Estimates for ideal, clean interfaces

film of cubic HfN(100) on tetragonal SmSF(001) by estimated r2SCAN+rVV10 (remark: this method failed a lab check: work of separation) → work of separation per unit area 1.77 J m-2